compound, space group, case, theory, remark, result
bilayer PdAu2S4, -, -, ML-r²SCAN+rVV10, this method failed a lab check, work of separation 0.404 J/m²
ZnPdLa6, #139, -, ML-r2SCAN meta-GGA, -, estimated band gap 0.00 eV
Mn4AuZnN2, Amm2, -, ML-r2SCAN meta-GGA, -, formation energy -0.43 eV/atom
ZrBi on Ge(111), -, -, ML-r²SCAN with HSE06 band edges, this method failed a lab check, electron barrier 0.44 eV
Bi2PtSr2, #12, -, ML-r²SCAN+rVV10, -, formation energy -0.88 eV/atom
iridium (Ir), #225, Ru in dilute solid solution, ML-r2SCAN meta-GGA, -, heat of solution from its element -0.16 eV
TaTi2C2, #166, -, ML-DFT (PBEsol), -, estimated band gap 0.00 eV
amorphous Ta44Sr24Al18Si14 oxide, -, -, an ML model of a learned potential, -, density 5.47 g/cm³
In(101) deposited on Rb2Se(111), -, -, ML-r²SCAN+rVV10, this method failed a lab check, work of separation 0.38 J/m²
amorphous Zn27In25Sn25Si23 oxide, -, -, ML-r2SCAN meta-GGA, a learned potential made the glass, static dielectric constant 12.0
LiGeSe2, P-1, N on Se's site, ML-HSE06 hybrid DFT, further charges may be stable, transition level above valence band (0/-1) 0.63 eV
calcium heptafluorotantalate (CaTaF7), #11, (001) slab, ML-r2SCAN meta-GGA, -, surface energy 0.32 J/m2
a-SiO2/a-HfO2 interface with Tb–Li oxide interlayer (cation ratio 75:25), -, -, ML-r2SCAN meta-GGA, a learned potential made the glass; this method failed a lab check; the HfO2 is largely crystalline, threshold shift -0.589 V
AlY glass (atomic ratio Al:Y = 54:46), -, -, ML-r2SCAN meta-GGA, a learned potential made the glass, static dielectric constant 15.8
Al8CoNiPt6, Cmcm, -, ML-r2SCAN meta-GGA, -, formation energy -0.92 eV/atom
GaSbTeS glass (atomic ratio Ga:Sb:Te:S = 19:49:19:13), -, -, an ML model of a learned potential, -, density 5.50 g/cm³
In11.8Ga8.8Hf8.5Sn7.7O63.2 glass, -, -, ML-r²SCAN+rVV10, a learned potential made the glass, Young's modulus 123 GPa
BiNiO5As (100) surface, #2, -, ML-r²SCAN+U, -, ionization potential 5.90 eV
BeCdTe2, #115, -, ML-HSE06 hybrid DFT, -, electronic permittivity 7.11
Al4Co3 (112) surface, #12, -, ML-r2SCAN meta-GGA, -, adsorption energy of H by r2SCAN -0.68 eV
GaV6Sb (210) surface, #200, -, ML-r²SCAN+rVV10, -, work function 4.27 eV
amorphous Sn5Si12Se83, -, -, ML-r²SCAN+D3, a learned potential made the glass, formation energy -0.13 eV/atom
RbLaS2(10-14) on top of Hg3S2Cl2(100), -, -, ML-r²SCAN+rVV10 with HSE06 band edges, -, valence offset (film less substrate) 0.72 eV
Si21.1La6.1Al5Sc3.6O64.2 glass, -, -, an ML model of a learned potential, -, density 3.20 g/cm³
Ti2SrO5, #62, native O interstitial (O_{i}), ML-HSE06 hybrid DFT, further charges may be stable, transition level above valence band (+1/0) 1.20 eV
Mg3K2SiP4, #72, antisite K on the Si sublattice (K_{Si}), ML-HSE06 hybrid DFT, further charges may be stable, transition level above valence band (+1/0) 0.64 eV
trisilicon tetranitride (Si3N4), #220, -, ML-r2SCAN meta-GGA, -, electronic permittivity 4.22
AlFe6V5 (101) surface, #71, -, ML-r2SCAN meta-GGA, -, surface energy 2.62 J/m2
HfAl3 on c-BN(110), -, -, ML-r²SCAN with HSE06 band edges, this method failed a lab check, electron barrier 2.73 eV
Hf17.9Ta7W5.5O69.7 glass, -, -, ML-r²SCAN+rVV10, a learned potential made the glass, formation energy -3.21 eV/atom
Bi2MoO6(100) on top of CdAs2(100), -, -, ML-r²SCAN+rVV10 with HSE06 band edges, -, valence offset (film less substrate) -2.64 eV
Y3Au4Sn2Si2, Immm, (011) surface, ML-RPBE, -, adsorption energy of OH by RPBE -1.22 eV